ML-r2SCAN+rVV10 shifted to the HSE06 gap predicts that C8H16Mn6S2 (space group C2/c, #15) has an ideal solar cell efficiency for a 0.5 μm thick absorber with direct absorption only of 4 %.